Values estimated by a neural network for known or invented materials (not first-principles results).

[ML-DFT (r2SCAN)] La3Zr4 (space group I4/mmm): elastic constant (C44) = 30.1 GPa
[ML-DFT (r2SCAN)] WNiIr (space group Imm2): absorption of a small sphere in water (700 to 1350 nm) = 3.35 μm²/μm³
[ML-r²SCAN+rVV10] Pm-3m ScRh3(100) on Pm-3m LaSi3(111): contact potential = 0.86 eV
[ML-r²SCAN+rVV10] AuHfPt2 (space group Fm-3m): density = 19.0 g/cm³
[ML-HSE06 + spin-orbit coupling] interface of In0.75Al0.125Ga0.125P with GaAs1−xSbx (x = 0.1875) on a (110) GaAs substrate: predicted first layer's gap = 1.79 eV
[ML-DFT (r2SCAN)] Hf6As8Ir4PdRh3 (space group Pm): resistivity times mean free path along worst axis = 58 ×10⁻¹⁶ Ω m²
[ML-DFT (r2SCAN)] Al2HfCu2 (space group Immm): absorption of a small sphere in water (400 to 700 nm) = 15.2 μm²/μm³
[ML-r²SCAN+rVV10] FeC4AsH12Br4 (space group F-43m): net moment = 0.000 μB/atom
[ML-r²SCAN+rVV10] Cu2HgZnTeSe3 (space group Cm): reflectance (dip in reflectance) = 10.1 %
[ML-DFT (r2SCAN)] Ba20Al6Ga15Fe4 (space group R-3m): hydrostatic bulk modulus = 29 GPa
[ML-r²SCAN+U] Mn2CrGeSe6 (space group P2_1/m): Young's modulus = 51 GPa
[ML-DFT (r2SCAN)] Pd6AuAl (space group P4/mmm): cohesive energy = 4.31 eV/atom